Estimates, from a fitted model

Columns: ML-estimated volume per atom [Å³]; ML-estimated formation enthalpy per atom [eV/atom]; ML-estimated θ_D [K]; ML-estimated highest Γ-point phonon frequency [cm⁻¹]; ML-estimated linear thermal expansion coefficient [10⁻⁶/K]
SnH$_{10}$Re$_4$SeO$_2$: 11.30, -0.35, 248, 2350, 16.7
LuS3: 20.6, -1.5, 249, 482, 11.3
YCrAsO: 16.38, -2.0, 301, 507, 13.6
Be(CO)$_2$: 11.27, -1.3, 547, 1959, 10.9
SrY$_4$As$_2$O$_{12}$: 13.47, -3.1, 450, 883, 7.8
Cs$_2$MoI$_6$: 41.7, -1.0, 98.4, 210, 35.5
CoP$_2$H$_{13}$C$_2$BrO$_9$ (P2$_1$/c): 9.78, -1.1, 352, 3311, 23.0
SIrAl2: 16.09, -0.9, 331, 440, 9.3